According to ML-DFT-r2SCAN, Er5Si3 on GaAs(001) has an interface energy of -0.97 J/m².

According to ML-HSE06+SOC, the interface of In<sub>0.25</sub>Ga<sub>0.75</sub>Sb with InAs<sub>0.125</sub>P<sub>0.875</sub> on InP(110) (remark: this method failed a lab check) has a hole barrier from the first layer into the second of 1.33 eV.

At the ML model of a dielectric-dependent hybrid+SOC level, LaIn0.25Lu0.75O3/KTa0.75Nb0.25O3 on LaScO3(001) (remark: this method failed a lab check) shows an electron barrier from the first layer into the second of -3.05 eV.

According to ML-r²SCAN with HSE06 band edges, ZrIr<sub>2</sub> on β-Ga<sub>2</sub>O<sub>3</sub>(100) (remark: this method failed a lab check) has an electron barrier of 0.28 eV.

At the ML-DFT-r2SCAN level, SrY<sub>2</sub>S<sub>4</sub> (Pnma) (300 K) shows an isotopically pure lattice thermal conductivity of 2.56 W/(m K).

According to ML-HSE06+SOC, Al0.1875Ga0.8125As0.0625P0.9375/AlAs0.1875P0.8125 on GaAs(110) (remark: this method failed a lab check) has a hole barrier from the first layer into the second of 0.43 eV.

At the ML-r²SCAN+rVV10 level, amorphous Ti<sub>23.4</sub>Mg<sub>14.9</sub>O<sub>61.7</sub> (remark: a learned potential made the glass) shows a formation energy of -3.22 eV/atom.

At the ML-DFT-r2SCAN level, Cs<sub>2</sub>PbHf<sub>2</sub>O<sub>6</sub> (R3) shows a hole mass of 2.35 m_e.

According to ML-r²SCAN with HSE06 band edges, CoZn13 on BeTe(110) (remark: this method failed a lab check) has an electron barrier of 1.69 eV.

According to ML-DFT-HSE06, GaCrO<sub>3</sub> (R3c) has a predicted band gap of 4.49 eV.

At the ML-DFT-r2SCAN level, Mg2FeBN3 (P42/nmc) shows a hole mass of 1.88 m_e.

According to ML-DFT-r2SCAN, a (130) slab of Ta<sub>3</sub>C (C222<sub>1</sub>) has a surface energy of 2.93 J/m2.

At the ML model of a dielectric-dependent hybrid+SOC level, the interface of LaGaO<sub>3</sub> with La<sub>0.5</sub>Y<sub>0.5</sub>ScO<sub>3</sub> on Ba<sub>0.5</sub>Sr<sub>0.5</sub>TiO<sub>3</sub>(001) (remark: this method failed a lab check) shows a hole barrier from the first layer into the second of -0.03 eV.

According to ML-r²SCAN+rVV10, a (101) slab of RbCa<sub>2</sub>I<sub>5</sub> (I4/mcm) has a surface energy of 0.25 J/m2.

According to ML-DFT-PBEsol, the (10-10) surface of Zr9O2N4 (P-3c1) has a surface energy of 2.14 J/m2.

At the ML-HSE06+SOC level, MgSe0.125Te0.875/Zn0.3125Cd0.6875Se0.125Te0.875 on MgTe(110) (remark: this method failed a lab check) shows an electron barrier from the first layer into the second of -0.91 eV.